{"formula": "C14H17NO2S3", "sg": "P-1", "xc": "ML-r2SCAN meta-GGA", "compression modulus [GPa]": 10.2}
{"formula": "Mn2CoSi", "sg": "I4/mmm", "xc": "ML-r2SCAN meta-GGA", "compression modulus [GPa]": 157}
{"formula": "Ba2AlGe2", "sg": "P4/mbm", "xc": "ML-r2SCAN meta-GGA", "compression modulus [GPa]": 37.5}
{"formula": "ordered Hf1.5Zr1.5Fe6H4N4", "sg": "Pnma", "xc": "ML-r2SCAN meta-GGA", "compression modulus [GPa]": 172}
{"formula": "In2Re3Ge3C6N3", "sg": "Cmce", "xc": "ML-r2SCAN meta-GGA", "compression modulus [GPa]": 176}
{"formula": "RbZr3Te8Ir3S2", "sg": "P4/nmm", "xc": "ML-r2SCAN meta-GGA", "compression modulus [GPa]": 32.4}
{"formula": "CaLu2TiSeS5", "sg": "I41/a", "xc": "ML-r2SCAN meta-GGA", "compression modulus [GPa]": 64}
{"formula": "Mg5In4Pr4Se17", "sg": "I-4", "xc": "ML-r2SCAN+rVV10", "compression modulus [GPa]": 53}
{"formula": "YMg2Zn2Pd2", "sg": "Cmmm", "xc": "ML-r2SCAN meta-GGA", "compression modulus [GPa]": 82}
{"formula": "Th7Mn16GaFe24", "sg": "P3m1", "xc": "ML-r2SCAN meta-GGA", "compression modulus [GPa]": 100}
{"formula": "Sr2N2O5", "sg": "P1", "xc": "ML-r2SCAN meta-GGA", "compression modulus [GPa]": 45.6}
{"formula": "TePdF4", "sg": "P21/c", "xc": "ML-r2SCAN meta-GGA", "compression modulus [GPa]": 22.8}
{"formula": "ordered CaTe0.25S0.75", "sg": "R-3m", "xc": "ML-DFT-LDA", "compression modulus [GPa]": 61}
{"formula": "Ta2Nb5V", "sg": "I4/mmm", "xc": "ML-r2SCAN meta-GGA", "compression modulus [GPa]": 169}
{"formula": "K2TaReO6", "sg": "R-3", "xc": "ML-r2SCAN meta-GGA", "compression modulus [GPa]": 181}
{"formula": "Er3Co5IrPt7", "sg": "C2/m", "xc": "ML-r2SCAN meta-GGA", "compression modulus [GPa]": 181}
{"formula": "Ra2AcO3", "sg": "Immm", "xc": "ML-r2SCAN+rVV10", "compression modulus [GPa]": 77}
{"formula": "HfMg6Mo5", "sg": "I-43m", "xc": "ML-DFT (PBEsol)", "compression modulus [GPa]": 97}
{"formula": "KTeF5", "sg": "Pbcm", "xc": "ML-r2SCAN meta-GGA", "compression modulus [GPa]": 17.4}
{"formula": "Sc3RuSi7", "sg": "Cmcm", "xc": "ML-r2SCAN meta-GGA", "compression modulus [GPa]": 123}
{"formula": "TaRh3Si8", "sg": "P4/mmm", "xc": "ML-r2SCAN meta-GGA", "compression modulus [GPa]": 182}
{"formula": "Hf9Fe10Si9Ni2W2", "sg": "P4mm", "xc": "ML-DFT-LDA", "compression modulus [GPa]": 217}
{"formula": "CaCeReH6", "sg": "F-43m", "xc": "ML-r2SCAN meta-GGA", "compression modulus [GPa]": 74}
{"formula": "CuAu5", "sg": "P4/mmm", "xc": "ML-r2SCAN meta-GGA", "compression modulus [GPa]": 154}